Estimates, from a fitted model

For each compound: ML-estimated forbidden gap [electron volts]; ML-estimated relative permittivity; ML-estimated thermal conductivity κ [W/m·K]; ML-estimated incompressibility [GPa]; ML-estimated high-frequency dielectric constant
MnO$_{0.2}$Te$_{1.8}$ (Pa$\bar{3}$): 0.65 21 1.35 40.6 15.5
InAlTeCl4: 3.3 6.8 0.70 12.7 3.45
CdS$_{7}$Sb$_{4}$: 1.7 64 0.98 31.1 10.3
Ba2AsBiSe5: 1.2 36 0.486 37.2 9.8
Ge$_{4}$K$_{10}$Se$_{17}$Zn$_{4}$: 2.4 8 0.88 21.3 4.58
Cu$_{2.05}$Mn$_{0.833}$Fe$_{0.147}$Sn$_{0.99}$Se$_{4}$ (I$\bar{4}$2m): 1.2 13 2.04 58 10.0
Al$_{2}$S$_{1.39}$Te$_{1.61}$: 2.8 8 2.35 30.4 5.6
SnHg$_{6.79}$Sr$_{0.21}$P$_{4}$Br$_{6}$: 1.9 17 0.497 27.9 7.0
Cu$_{0.5}$Ni$_{0.5}$PdF$_{6}$: 2.1 5.3 2.46 40.3 3.15
Tl$_{5.96}$Cs$_{0.04}$SeI$_{4}$: 1.9 22 0.287 16.0 7.0
GaPrSe$_{6}$Sr$_{3}$: 2.2 14 0.63 45.1 5.9
Cd0.2Sr0.8Se (Fm-3m): 2.8 11 1.65 47.1 5.4
Cd$_{2}$O$_{8}$Pd$_{3}$ (R$\bar{3}$m): 1.5 12 6.3 149 7.2
KMnSe2O6: 3.7 9 1.62 35.4 3.22
Cd$_{3}$Rb$_{2}$Sn$_{2}$Te$_{8}$: 1.2 11 0.463 15.6 7.0
Cu$_{0.5}$GePb$_{1.75}$S$_{3.9}$Se$_{0.1}$: 1.6 33 0.57 38.8 8.4
B$_{10}$H$_{4}$S: 3.5 5.8 15.0 38.2 4.56
AgInMg$_{2}$Se$_{4}$: 2.1 8 1.38 48.4 5.3
Ag$_{2}$BaBiS$_{4}$: 1.4 19 0.435 38.2 7.4
CdDyRbTe$_{3}$: 1.8 12 0.76 21.1 6.4
LiTeBiO: 0.70 55 1.19 46.4 11.6
K$_{0.96}$Rb$_{0.04}$O$_{2}$: 1.8 6.3 1.45 23.3 2.46
Sr4GeS6: 3.1 11 1.07 46.0 4.76
Ba$_{2}$BeCo$_{2}$S$_{5}$: 1.3 13 1.30 56 5.8